Estimates, from a fitted model

For each compound: ML-estimated lattice thermal conductivity [W/(m K)]; ML-estimated volume per atom [Å³]
cerium tantalum silicide (CeTaSi) | 7.0 21.8
copper silver bismuth selenide (Cu0.008Ag0.002Bi2Se3) (space group R-3m) | 0.97 28.4
ZnTi(CrAs)2 (space group F-43m) | 5.7 15.09
Ag0.47Cu0.53FeSe2 | 2.19 22.1
nickel antimonide (NiSb3) | 3.68 23.1
Cu0.01Ga2Te2.9Se0.1 | 1.60 30.8
Sc-Au-Pb compound ScAuPb | 5.3 23.2
YbCd2Se2 | 1.80 25.6
cerium magnesium nitride (CeMg3N3) | 7.7 13.25
Ce2In3GeSbO10 | 1.70 14.36
barium gallium antimonide (Ba5Ga4Sb6) | 1.00 33.6